a-Hf-Sc-O-N (cation ratio Hf:Sc = 75:25, N/(N+O) = 0.55) was studied in ML-r2SCAN with HSE06's shift (remark: a learned potential made the glass; this method failed a lab check), where its estimated Tauc gap equals 3.13 eV. amorphous Nb65Zr22Si13 oxide was studied in ML-r2SCAN with HSE06's shift (remark: a learned potential made the glass; this method failed a lab check), where its estimated Tauc gap equals 4.30 eV.